RuCs3F8 [R-3m, #166] | ML-HSE06 | estimated band gap E_g: 3.31 eV
Na2U3NbO12 [Cmc21] | ML-HSE06 | estimated band gap E_g: 3.11 eV
MgLa2O4 [Cmce, #64] | ML-HSE06 | estimated band gap E_g: 4.59 eV
HgCN2 [P21/c, #14] | ML-HSE06 | estimated band gap E_g: 3.13 eV
NiGeNbO6 [P42nm, #102] | ML-HSE06 | estimated band gap E_g: 1.68 eV
Cr2V2PuNa2S3O6 [Cmmm, #65] | ML-HSE06 | estimated band gap E_g: 1.00 eV
Ta2HfN2Se2 [P-3m1, #164] | ML-HSE06 | estimated band gap E_g: 0.00 eV
Gd5C2Cl9 [P21/c] | ML-HSE06 | estimated band gap E_g: 2.34 eV
Cd2NiTeSe2 [Cmc21, #36] | ML-GW (G0W0 from r2SCAN) | estimated band gap E_g: 0.88 eV
Zr12BeMg7O32 [Cm, #8] | ML-HSE06 | estimated band gap E_g: 5.54 eV
Be3Al2Si6O18 [P6/mcc] | ML-HSE06 | estimated band gap E_g: 7.13 eV
Zn2InO6N [C2/c, #15] | ML-HSE06 | estimated band gap E_g: 3.61 eV
SiC4N4H10 [C2/c, #15] | ML-HSE06 | estimated band gap E_g: 6.10 eV
K3ZnH5 [I4/mcm] | ML-HSE06 | estimated band gap E_g: 4.66 eV
MnBiO4H2 [C2/m, #12] | ML-HSE06 | estimated band gap E_g: 2.70 eV
CeSAt [P21/c, #14] | ML-HSE06 | estimated band gap E_g: 3.16 eV
ErBr5 [P63mc, #186] | ML-HSE06 (remark: 4f levels left out) | estimated band gap E_g: 3.03 eV
MnBiLaTe6 [P-31c, #163] | ML-HSE06 | estimated band gap E_g: 0.00 eV
Nb2Ca4O9 [P1, #1] | ML-DD-r2SCANH with spin-orbit coupling | estimated band gap E_g: 6.07 eV
K2FeGeO4 [Amm2] | ML-HSE06 | estimated band gap E_g: 2.75 eV
ScMg2SbO6 [R3, #146] | ML-HSE06+D3 | estimated band gap E_g: 5.64 eV
Bi2Mg2O2S3 [C2/m, #12] | ML-HSE06 | estimated band gap E_g: 2.11 eV
PdSnTl2F10 [P-1, #2] | ML-HSE06 | estimated band gap E_g: 3.09 eV
AgAuSc2O4 [Pmmn] | ML-DD-RSH-CAM | estimated band gap E_g: 3.64 eV
Na2Sr3SnGeP4 [P-1] | ML-HSE06 | estimated band gap E_g: 1.23 eV
RbKUCl6 [P-31c] | ML-HSE06 | estimated band gap E_g: 3.36 eV
BeP2O6 [P63/mcm, #193] | ML-HSE06 | estimated band gap E_g: 7.74 eV
CrMnF5 [Cmcm, #63] | ML-GW (G0W0 from r2SCAN) | estimated band gap E_g: 5.09 eV
Ir2InS4 [Fd-3m, #227] | ML-HSE06 | estimated band gap E_g: 0.00 eV
CdTbCsTe3 [Cmcm, #63] | ML-HSE06 (remark: 4f levels left out) | estimated band gap E_g: 2.19 eV
UKBr6 [R-3, #148] | ML-HSE06 | estimated band gap E_g: 2.82 eV
Ag4TcHfBa2Br16 [R3m, #160] | ML-HSE06 | estimated band gap E_g: 2.08 eV